Mg4Fe3Ni3Ge2 [C2/m], (221) surface by ML-r2SCAN -> WF 4.03 eV
CaSiO3 [Pnma], (101) surface by ML-r2SCAN -> specific surface energy 0.96 J/m²
MgB$_2$O$_4$ (magnesium metaborate) [Cmcm], (100) facet, from the bulk band edges by ML-r2SCAN -> ionization potential (IP) 7.48 eV
amorphous Al38La25Si22Ta15 oxide by an ML model of a learned potential -> density 4.65 g cm⁻³
a-Fe$_{62}$Zr$_{34}$Ta$_4$ by ML-r2SCAN (remark: a learned potential made the glass) -> density 7.67 g cm⁻³
ordered Zn$_{0.25}$Hg$_{0.75}$S (110) surface [P$\bar{4}$3m], from the bulk band edges by ML-HSE06 -> ionization potential (IP) 6.33 eV
ScVO$_2$(SeO$_3$)$_2$ [P2$_1$/c], Mo$_{V}$ by ML-HSE06 (remark: further charges may be stable) -> (+1/0) CTL above the VBM 2.43 eV
ScRh$_3$ (100) grown on HgCdTe$_2$ (001) [zincblende (100)] by ML-r2SCAN+rVV10 (remark: this method failed a lab check) -> work of separation 2.24 J/m²
ScPdSb (100) grown on Cu (110), coincidence cell 3 by ML-r2SCAN+rVV10 (remark: this method failed a lab check) -> work of separation 2.26 J/m²
CaYNiF$_7$ [Pmn2$_1$] by ML-r2SCAN+U (remark: without LO-TO splitting) -> highest-frequency Γ mode without LO–TO splitting 524 1/cm
SrDy$_2$Al$_2$O$_7$ [I4/mmm] by ML-r2SCAN -> hole effective mass m$_p$* 1.50 m_e
Ag$_4$ZnP$_{12}$ [P2$_1$/c] by ML-r2SCAN -> isotope-pure κ$_{ph}$ at room temperature, averaged over directions (BTE, r2SCAN) 0.73 W/(m K)
ZnBe2Se3 [Pna21] by ML-r2SCAN+rVV10 and HSE06 -> electronic part of the relative permittivity (ε$_{el}$) 5.73
Na$_4$Zn$_2$NiSnGe$_4$ [Amm2] by ML-r2SCAN -> estimated bandgap energy 0.00 eV
Sc$_3$Fe$_3$Al$_2$Te (100) surface [Pmma] by ML-r2SCAN+rVV10 -> specific surface energy 1.44 J/m²
largely disordered RuY/a-Al$_2$O$_3$ by ML-r2SCAN (remark: a learned potential made the glass; this method failed a lab check) -> effective work function (EWF) 3.32 eV
non-crystalline Si$_{0.91}$Sr$_{0.09}$O$_{1.743}$N$_{0.111}$ by ML-r2SCAN (remark: a learned potential made the glass) -> static dielectric constant 5.08
junction between GaAsSb (Sb content 25%) and InAsP (P content 87.5%), coherently strained to (001)-oriented GaSb by ML-HSE06 + spin-orbit coupling (remark: this method failed a lab check) -> VBO (GaAs$_{0.75}$Sb$_{0.25}$ − InAs$_{0.125}$P$_{0.875}$) 0.62 eV
MoNdCo [Cmcm], (111) surface by ML-r2SCAN -> WF 3.19 eV
FrTlNa2Cl4 [I222] by ML-r2SCAN+rVV10 -> average electron effective mass 1.16 m_e
Cr2Te3 [R-3m], Cr migration by the vacancy mechanism, charge: 3, path: the easiest by ML-HSE06 on a learned potential's paths -> migration energy 1.35 eV
CoRh$_2$Te$_3$ (010) surface [Pc] by ML-r2SCAN -> ΔE$_{ads}$(CO) at the r²SCAN level -1.51 eV
Ag (001) bonded to CaWO$_4$ (001) (scheelite type) by ML-r2SCAN+rVV10 with HSE06 band edges -> Φ$_{Bn}$ 0.98 eV
CeTh$_3$C$_4$ (111) surface [P4/mmm] by ML-PBEsol -> WF 2.70 eV